Predictions of a model fitted to DFT for possibly hypothetical materials (not calculations).

## tetragonal Zr5Te4(110)/tetragonal TaO2(100)
ML-r²SCAN+rVV10 results
shortest interfacial contact distance: 2.06 Å

## cubic Rb2PtCl6(110)/cubic In2O3(110)
ML-r²SCAN+rVV10 results
shortest interfacial contact distance: 2.61 Å